Learned estimates of DFT results (not calculations)

We ran ML-evGW0 on BaMnS3 [Pnma] and found that its predicted energy band gap is 1.2 eV.
We ran ML-r2SCAN on the Nb2CrB6 (201) surface [Cmmm, no. 65] and found that its E_surf is 2.2 J m-2.
We ran ML-r2SCAN on the Co2TiGa (110) surface [P4/mmm, no. 123] and found that its work function is 4.5 eV.
We ran ML-r2SCAN+rVV10 on AlZn16CdNi6 [Cmmm, no. 65] and found that its rigidity modulus is 50 GPa.
When Ca6SbRh3F24 [P21/c, no. 14] is calculated with ML-r2SCAN, the ε_inf is 2.7.
We ran ML-r2SCAN and r2SCAN+rVV10 on GeF4 [I4/mmm, no. 139] and found that its ε(0) is 7.
When the β-Lu2Si2O7 (110)/cubic lead selenide (100) heterojunction is calculated with ML-r2SCAN+rVV10 with HSE06 band edges, the barrier height for holes going from Lu2Si2O7 to PbSe is -3.5 eV.
When Lu3Ge2 [P4/mbm, no. 127] is calculated with ML-r2SCAN, quasi-harmonic to first order, the direction-averaged linear expansion coefficient α_L(300 K) computed with the r2SCAN functional is 11 ppm/K.
We ran ML-r2SCAN+rVV10 with HSE06 band edges on I4/mmm TiAl3(101) on Cc Cu2SnS3(010) (remark: this method failed a lab check) and found that its n-SBH is -0.1 eV.
When cubic scandium monoselenide (100)/zircon-type terbium arsenate (110) is calculated with ML-r2SCAN+rVV10 with HSE06 band edges (remark: this method failed a lab check; 4f levels left out), the n-SBH is 0.9 eV.
When Zr2AlGe [P21/m] is calculated with ML-r2SCAN, the predicted energy band gap is 0.0 eV.
When Fe3GaCu [Pm-3m] is calculated with ML-r2SCAN, quasi-harmonic to first order, the direction-averaged linear expansion coefficient α_L(300 K) computed with the r2SCAN functional is 14 ppm/K.
When the Y2Fe3Si3O12 (110) surface [I41/acd, no. 142] is calculated with ML-r2SCAN, the E_surf is 1.4 J m-2.
We ran ML-r2SCAN+rVV10 with HSE06 band edges on the zinc-blende zinc telluride (100)/trigonal hafnium diselenide (0001) heterojunction and found that its barrier height for holes going from ZnTe to HfSe2 is 0.9 eV.
When the interface of Al0.125Ga0.875As0.5P0.5 with Ga0.25Al0.75P, (001) orientation, at the in-plane lattice constant of In0.0625Ga0.9375P is calculated with ML-HSE06 + SOC (remark: this method failed a lab check), the barrier height for electrons going from Al0.125Ga0.875As0.5P0.5 to Al0.75Ga0.25P is -0.4 eV.
We ran ML-HSE06 on F on O's site in Mg2SiO4 [P-3m1] (remark: further charges may be stable) and found that its (0/−) defect level above the top of the valence band is 5.8 eV.
When the GeLu2Te4 (10-14) surface [R-3m, no. 166] (from the bulk band edges) is calculated with ML-HSE06, the valence band maximum below the vacuum level is 5.1 eV.
We ran ML-r2SCAN+rVV10 on amorphous nitrogen (3.254 g/cm3) (remark: a learned potential made the glass) and found that its Young modulus is 419 GPa.
When Li2ZnSiSe4 [Pc, no. 7] is calculated with ML-r2SCAN, averaged at 300 K, over all directions, the mean hole effective mass m_h* is 1.1 m_0.
We ran ML-r2SCAN+rVV10 on hexagonal SrP (10-10) on a fcc copper (100) substrate (remark: this method failed a lab check) and found that its ideal work of separation is 2.0 J m-2.
When the interface of Ba0.5Sr0.5Hf0.25Sn0.75O3 with BiGaO3, (001) orientation, at the in-plane lattice constant of La0.5Bi0.5In0.5Y0.5O3 is calculated with an ML model of a dielectric-dependent hybrid + SOC (remark: this method failed a lab check), the barrier height for holes going from Ba0.5Sr0.5Hf0.25Sn0.75O3 to BiGaO3 is -1.3 eV.
We ran ML-r2SCAN on Cd2MnPd2O8 [I4/mmm, no. 139] (T/K = 300) and found that its κ_L (isotopically pure) is 10 W/m·K.
When the ScFeO2 (21-30) surface [P63/mmc, no. 194] is calculated with ML-r2SCAN+U, the E_surf is 1.1 J m-2.
We ran ML-r2SCAN with HSE06's shift on amorphous Fe-Sb (22 at.% Sb, balance Fe) (remark: a learned potential made the glass; this method failed a lab check) and found that its predicted E_Tauc is 2.6 eV.